Neural-network predictions for known or invented materials (not calculations).

ML-r2SCAN+rVV10 predicts that the (010) surface plane of NaAgMg₂PdP₂O₁₂W (space group C2/c, No. 15) has an IP of 5.3 eV.
ML-r2SCAN predicts that the (100) surface plane of RhFeGa₂O₆ (space group P2₁/m, No. 11) has an IP of 5.3 eV.
ML-r2SCAN gives the (10-1) surface plane of Cs₄Te₃S₃ (space group P2₁, No. 4) an IP of 3.8 eV.
ML-r2SCAN predicts that the (100) surface of NaBrF4 (space group I4/mcm) has an IP of 8.0 eV.
ML-r2SCAN predicts that the (11-20) surface plane of AlInZnO₄ (space group R3m, No. 160) has an IP of 6.1 eV.
ML-r2SCAN predicts that the (10-14) surface plane of IrAuS₂ (space group R-3m, No. 166) has an IP of 5.5 eV.
ML-r2SCAN predicts that the (221) surface of CuBC4N4 (space group P-43m) has an IP of 7.1 eV.
ML-r2SCAN predicts that the (22-1) surface plane of LaMgGaGeO₆ (space group P2₁/c, No. 14) has an IP of 6.6 eV.
ML-r2SCAN+rVV10 predicts that the (001) surface plane of Lu₂Sm₄O₉ (space group C2/m, No. 12) (remark: 4f levels left out) has an IP of 5.7 eV.
ML-r2SCAN gives the (001) surface plane of HfY₂Tl₂Se₆ (space group C2/m, No. 12) an IP of 4.5 eV.
ML-r2SCAN gives the (100) surface of SO3 (space group Fd-3m) an IP of 9.5 eV.
ML-r2SCAN gives the (102) surface plane of NaAcSe₂ (space group P2₁/c, No. 14) an IP of 4.8 eV.
ML-r2SCAN+rVV10 gives the (021) surface plane of C₁₂H₁₁F₃N₆ (space group P-1, No. 2) an IP of 6.1 eV.
ML-r2SCAN gives the (310) surface plane of Zr₂MnO₆ (space group Pnnm, No. 58) an IP of 6.7 eV.
ML-r2SCAN gives the (110) surface plane of TiGaLuSrO₆ (space group P4/nmm, No. 129) an IP of 5.9 eV.
ML-r2SCAN+rVV10 gives the (100) surface plane of Zn₃Tl₅Cs₇Cl₂₂ (space group P2₁/m, No. 11) an IP of 5.8 eV.
ML-r2SCAN+rVV10 gives the (100) surface plane of WNa₅O₄N (space group Cmc2₁, No. 36) an IP of 3.5 eV.
ML-r2SCAN predicts that the (112) surface plane of MgNaRbCl₄ (space group Pmc2₁, No. 26) has an IP of 6.9 eV.
ML-r2SCAN predicts that the (10-17) surface plane of UPa₃K₄N₈ (space group R-3m, No. 166) has an IP of 1.9 eV.
ML-r2SCAN+rVV10 gives the (100) surface plane of AlCd₂BiO₆ (space group P2₁/c, No. 14) an IP of 6.6 eV.
ML-r2SCAN gives the (101) surface of Sc2ZnS4 (space group Pnma) an IP of 6.1 eV.
ML-r2SCAN+D4 gives the (001) surface plane of AsNS (space group P2₁/c, No. 14) an IP of 6.2 eV.
ML-r2SCAN+D4 gives the (001) surface plane of In₃AsSe₆ (space group Cm, No. 8) an IP of 5.7 eV.
ML-r2SCAN gives the (10-1) surface plane of MoP₂O₆ (space group P2₁/m, No. 11) an IP of 5.5 eV.
ML-r2SCAN predicts that the (010) surface plane of ZnAg₂SiO₄ (space group Pc, No. 7) has an IP of 5.7 eV.
ML-r2SCAN predicts that the (10-10) surface of Lu3Ga5GeO14 (space group P321) has an IP of 6.8 eV.
ML-r2SCAN predicts that the (100) surface plane of YS₂H₂Br (space group P2₁/m, No. 11) has an IP of 6.4 eV.
ML-r2SCAN predicts that the (103) surface plane of Ga₂CaF₈ (space group I-42m, No. 121) has an IP of 9.3 eV.
ML-r2SCAN+rVV10 gives the (101) surface plane of C₁₂H₈O₂N₄ (space group C2/m, No. 12) an IP of 6.0 eV.
ML-r2SCAN gives the (110) surface plane of NiF₂ (nickel(II) fluoride) (space group Pbcn, No. 60) an IP of 7.2 eV.
ML-r2SCAN predicts that the (001) surface plane of Bi₃S₄Cl (space group P2₁/m, No. 11) has an IP of 6.6 eV.
ML-r2SCAN gives the (001) surface plane of FeWLa₂O₆ (space group P2₁/c, No. 14) an IP of 2.7 eV.